Approximate values from a learned model for known or invented materials (not simulated directly)

an ML model of a dielectric-dependent hybrid + SOC run on β-(Al0.25Ga0.75)2O3–β-(Al0.625Ga0.375)2O3 heterointerface, strained to β-Ga2O3 (010) (remark: this method failed a lab check) finished: electron barrier from the first layer into the second = 0.8 eV
ML-r²SCAN+rVV10 run on a-Pb-Zr-O (cation ratio Pb:Zr = 58:42) (remark: a learned potential made the glass) finished: Young's modulus = 50 GPa
ML-r²SCAN+rVV10 and HSE06 run on C10H18O7 (space group P-1, No. 2) finished: electronic permittivity = 2.4
ML-DFT (r2SCAN) run on LaMg2Co (space group Cmcm) finished: bulk modulus = 44 GPa
ML-DFT (r2SCAN) run on ZrAl3 on BAs(110) finished: interface energy = 1.2 J/m²
ML-HSE06 + SOC run on AlGaAs (12.5% Al)–In0.25Al0.0625Ga0.6875As heterointerface, strained to GaAs (001) (remark: this method failed a lab check) finished: hole barrier from the first layer into the second = -0.1 eV
ML-DFT (r2SCAN) run on Li2CaI4 (lithium calcium iodide) (space group P4122, No. 91), (110) surface plane, from the bulk band edges finished: ionization energy = 6.8 eV
ML-DFT (r2SCAN) run on Tl-doped Cu at 900 K finished: free energy of segregation to grain boundaries = -0.7 eV
ML-hybrid DFT (HSE06) run on KNaTa2O6 (space group Fm-3m), (110) surface, from the bulk band edges finished: ionization energy = 7.7 eV
ML-r²SCAN+rVV10 run on MgZn2BeS4 (magnesium zinc beryllium sulfide) (space group Pc, No. 7), (010) surface plane finished: surface energy = 0.6 J/m2
ML-r²SCAN with HSE06 band edges run on Ba2AgReO6 (barium silver rhenium oxide) (space group I4/m, No. 87), O-on-Ba antisite defect (remark: further charges may be stable) finished: transition level above valence band (+1/0) = 0.6 eV
ML-r²SCAN+rVV10 run on Pm-3m CoAl(100) on P-1 HfZrO4(110) [baddeleyite (110)] (remark: this method failed a lab check) finished: work of separation = 2.4 J/m²